compound; space group; system; functional; remark; result
Ge4HfIr6; P-6m2; -; ML-DFT (r2SCAN); -; E_f -0.4 eV/atom
Si0.7Al0.3O0.59N0.84 glass; -; -; ML-r2SCAN+rVV10; a learned potential made the glass; mass density 2.9 g/cm3
W3Rh on an a-Al2O3 substrate, interfacial oxygen 2 nm⁻²; -; -; ML-DFT (r2SCAN); a learned potential made the glass; unrelaxed work of separation 2.2 J m⁻²
crystalline ScTa on an a-ZrO2 substrate; -; -; ML-DFT (r2SCAN); "a learned potential made the glass; this method failed a lab check"; effective work function (EWF) 3.5 eV
NiPdSc4; F-43m; (210) surface; ML-DFT (r2SCAN); -; work function 3.3 eV
Ti4Bi; Imma; (100) surface; ML-DFT (PBEsol); -; work function 3.8 eV
Li2MnSe4V; P2/m; -; ML-hybrid DFT (HSE06); -; predicted band-gap energy 0.0 eV
VRhPt; Amm2; -; ML-DFT (r2SCAN); -; bulk resistivity at room temperature 30 μΩ-cm
AlFeK2O4; I-4; (100) surface, from the bulk band edges; ML-r2SCAN+U; -; valence band maximum below the vacuum level 5.5 eV
CN4SZn2; P2_1/c; -; ML-r2SCAN+rVV10; -; E_f -0.2 eV/atom
GaP0.125As0.875–Al0.0625Ga0.9375As0.8125P0.1875 heterointerface (substrate: GaAs(001)); -; -; ML-HSE06 + spin-orbit coupling; this method failed a lab check; conduction-band edge of Al0.0625Ga0.9375As0.8125P0.1875 above that of GaAs0.875P0.125 0.1 eV
β-Ga1.25Al0.75O3–β-In0.25Al0.75GaO3 heterointerface (substrate: β-AlIn0.5Ga0.5O3(010)); -; -; an ML model of a dielectric-dependent hybrid + spin-orbit coupling; this method failed a lab check; conduction-band edge of β-Al0.75In0.25GaO3 above that of β-Al0.75Ga1.25O3 -0.2 eV
K0.5Na0.5TaO3/KTa0.25Nb0.75O3 on K0.5Ag0.5Ta0.25Nb0.75O3(001); -; -; an ML model of a dielectric-dependent hybrid + spin-orbit coupling; this method failed a lab check; valence-band edge of K0.5Na0.5TaO3 above that of KTa0.25Nb0.75O3 -0.1 eV
TiB/Ga2AsSb (110) Schottky junction; -; -; ML-r2SCAN with HSE06 band edges; this method failed a lab check; Schottky barrier Φn 0.0 eV
Hg3SeTe2; Cc; -; ML-r2SCAN+rVV10; -; E_f -0.2 eV/atom
amorphous Si75Al19Ta6 oxynitride with 14% N; -; -; ML-DFT (r2SCAN); a learned potential made the glass; static dielectric constant 5.4